Estimates, from a fitted model

# ML-estimated Poisson's ratio; ML-estimated Debye temperature [kelvin]
CdSnO2: 0.33 240
Mg5Zr3Sn2N10: 0.23 620
Ba<sub>0.42</sub>Ni<sub>4</sub>Sb<sub>6.14</sub>Sn<sub>5.86</sub>: 0.27 270
AlZr<sub>2</sub>Y<sub>6</sub>C<sub>5</sub>: 0.24 420
Ni<sub>2</sub>Sn: 0.35 310
ZrC0.9118Si0.0282: 0.19 700
PN: 0.20 530
Ti<sub>3</sub>Si<sub>0.3</sub>Ge<sub>0.7</sub>C<sub>2</sub>: 0.20 730
Pb<sub>3</sub>AgF<sub>7</sub>: 0.35 210
FeSiS0.09O2.91: 0.30 530
Al<sub>0.8</sub>Co<sub>6.32</sub>W<sub>0.66</sub>Ge<sub>0.22</sub>: 0.30 420
AlTi<sub>6</sub>GeC<sub>4</sub> [P6<sub>3</sub>/mmc, #194]: 0.18 730
Zr<sub>1.7</sub>Ni<sub>2</sub>Sn<sub>1.3</sub>: 0.30 350
RbN<sub>4</sub>: 0.29 200
Ag3S4Sb: 0.37 180
MnCaH<sub>2</sub>O<sub>4</sub>: 0.26 500
In<sub>8</sub>TeIr<sub>2</sub>: 0.29 190
Tb0.08Tm0.92: 0.23 190
Rb0.85Na0.15I: 0.29 110
Sr<sub>0.9</sub>Eu<sub>0.1</sub>: 0.28 130
Au<sub>2</sub>TlF<sub>7</sub>: 0.32 160
Sn<sub>2</sub>Ho<sub>3</sub>K<sub>4</sub>Cl<sub>21</sub>: 0.28 170
C<sub>2</sub>H<sub>2</sub>O<sub>6</sub>Sr: 0.31 380
RhBi<sub>0.98</sub>In<sub>0.02</sub>: 0.33 210
AgSmGe: 0.25 310
Cu0.92Ni4Sb1.82Sn10.18: 0.30 250
Ge0.99In0.01Te: 0.25 210
AlSc<sub>2</sub>Ge<sub>2</sub>: 0.24 420
SrLu2Al2O7: 0.24 550
Pr0.6Dy0.4B5.87: 0.22 700
Zr<sub>3</sub>As<sub>2</sub>: 0.28 320
Ca<sub>2</sub>CsNF<sub>2</sub>: 0.26 330